{"compound": "Gd2Mg4Ti2Ga2CuO15 (11-1) surface", "space_group": "P2/m, no. 10", "method": "ML-RPBE", "adsorption energy of atomic oxygen at the GGA-RPBE level [eV]": 2.21}
{"compound": "Y3Ge", "space_group": "Pm-3n", "system": "neutral Ge vacancy, Ge-rich", "method": "ML-r2SCAN", "formation enthalpy [eV]": 3.47}
{"compound": "Fm-3m Ag(111) on P4/nmm CaHBr(001)", "method": "ML-r²SCAN+rVV10", "remark": "this method failed a lab check", "work of interfacial separation [J/m^2]": 0.35}
{"compound": "Ba5Pu2Hf6TeS20", "space_group": "P1, no. 1", "system": "native Hf interstitial (Hf_{i}), Δμ at the growth limit of lowest defect ΔHf", "method": "ML-r²SCAN+rVV10 with HSE06 band edges", "remark": "further charges may be stable", "midgap formation energy [eV]": 0.02}
{"compound": "Ra2ZnO2Cl2", "space_group": "C2/m, no. 12", "method": "ML-r²SCAN+rVV10", "formation energy [eV per atom]": -2.53}
{"compound": "glassy copper-zirconium-indium-tellurium (39 at.% Cu, 24 at.% Zr, 13 at.% In and 24 at.% Te)", "method": "ML-r2SCAN", "remark": "a learned potential made the glass", "density [g/cm³]": 7.16}
{"compound": "glassy Te18.2Bi11.6La6.5O63.6", "method": "ML-r2SCAN", "remark": "a learned potential made the glass", "low-frequency dielectric constant": 21.1}
{"compound": "Ga", "space_group": "Fm-3m, no. 225", "system": "single aluminum impurity atom", "method": "ML-r2SCAN", "solution energy referenced to the solute's elemental chemical potential [eV]": 0.20}
{"compound": "W(110) on WSi2(001) (molybdenum disilicide structure)", "method": "ML-r²SCAN+rVV10", "remark": "this method failed a lab check", "work of separation (WoS) [J/m^2]": 4.87}
{"compound": "LaBiIrPd", "space_group": "F-43m, no. 216", "system": "La_Bi + Bi_La antisite pair, charge: 0", "method": "ML-r2SCAN", "total energy change on exchanging the positions of two nearby atoms [eV]": 0.42}
{"compound": "Pm-3m ScPd3(111) on P63/mmc BaAgSb(0001)", "method": "ML-r²SCAN+rVV10 with HSE06 band edges", "remark": "this method failed a lab check", "electron barrier height [eV]": 0.80}
{"compound": "junction between Si0.625Ge0.3125Sn0.0625 and MgS, strained to ZnTe (001)", "method": "ML-HSE06 + SOC", "remark": "this method failed a lab check", "VBO (Si0.625Ge0.3125Sn0.0625 relative to MgS) [eV]": 2.24}
{"compound": "CoSnS", "space_group": "P-3, no. 147", "method": "ML-r2SCAN", "shear modulus μ [GPa]": 72}
{"compound": "CuTiSiO4 (010) surface", "space_group": "Pnma, no. 62", "method": "ML-r2SCAN", "ionization potential (IP) [eV]": 4.14}
{"compound": "LaRhPd", "space_group": "Imma, no. 74", "method": "ML-r2SCAN", "incompressibility [GPa]": 130}
{"compound": "Sr5Ti2N6 (213) surface", "space_group": "I4_1/a, no. 88", "method": "ML-r2SCAN", "ionization potential (IP) [eV]": 2.23}
{"compound": "In2GeTe", "space_group": "I-42d", "system": "(001) surface, from the bulk band edges", "method": "ML-r²SCAN+rVV10", "ionization potential (IP) [eV]": 4.57}
{"compound": "Ba2SnTe3 (10-14) surface", "space_group": "P-3m1, no. 164", "method": "an ML model of the study of adsorption in HSE06 (starting from r²SCAN's structures)", "H adsorption energy (HSE06) [eV]": 1.09}
{"compound": "TbBi2O4Br", "space_group": "P4/mmm, no. 123", "system": "H interstitial (H_{i})", "method": "ML-HSE06", "remark": "further charges may be stable; 4f levels left out", "transition level ε(+1/0) measured from the VBM [eV]": 2.31}
{"compound": "Pa-3 PtAs2(100) on I-42d MgGeAs2(100)", "method": "ML-r²SCAN+rVV10", "remark": "this method failed a lab check", "work of interfacial separation [J/m^2]": 1.44}
{"compound": "amorphous Ge33As14Te29Se24", "method": "ML-r²SCAN+rVV10", "remark": "a learned potential made the glass", "density [g/cm³]": 4.95}
{"compound": "ordered Cs0.5K1.5Ba4O5", "space_group": "P-3m1, no. 164", "method": "ML-HSE06", "predicted bandgap energy [eV]": 3.09}
{"compound": "glassy Mg23.8Si12.1Ti3.3La2.5O58.3", "method": "ML-r2SCAN", "remark": "a learned potential made the glass", "formation energy per atom [eV per atom]": -3.01}
{"compound": "Ta3W2Mo4", "space_group": "I4/mmm, no. 139", "method": "ML-r²SCAN+rVV10", "incompressibility [GPa]": 267}